* InScO3 (space group R-3), neutral oxygen-site vacancy, O-rich: ML-r2SCAN ΔE_f 5.03 eV
* InZrN (space group P3m1), (10-11) slab: ML-RPBE E_ads(H) from RPBE -0.35 eV
* Ag2ZrSe2S (space group C2/m): ML-HSE06 predicted E_gap 1.52 eV
* Ga2InAl (space group Fm-3m), (331) slab: ML-r2SCAN work function φ 4.12 eV
* GaPt2 (space group Cmcm): ML-r2SCAN formation energy from the elements -0.53 eV atom⁻¹
* silicon tantalum oxide glass (Ta/(Si+Ta) = 0.09): ML-r2SCAN+rVV10 (remark: a learned potential made the glass) volumetric mass density 2.69 g/cm3
* hafnium zirconium germanium oxide glass (Hf0.46Zr0.39Ge0.15O2): ML-r2SCAN+rVV10 (remark: a learned potential made the glass) volumetric mass density 7.16 g/cm3
* glassy Fe–Nb–Ti (63 at.% Fe, 21 at.% Nb and 16 at.% Ti): ML-r2SCAN (remark: a learned potential made the glass; the modulus is about 15% above a fully relaxed glass's) Young's modulus E 125 GPa
* nickel pernitride (space group I4/mmm): ML-r2SCAN+rVV10 shear modulus μ 38.7 GPa
* NaAgSb2 (space group Pna2_1): ML-HSE06 formation energy from the elements -0.16 eV atom⁻¹
* CrRhPt2 (space group I-4m2), (001) slab: ML-r2SCAN E_surf 2.31 J/m²
* antifluorite Na2Te(111) grown on hexagonal Co(0001): ML-r2SCAN+rVV10 (remark: this method failed a lab check) work per unit area to separate the interface into two free surfaces 1.00 J/m²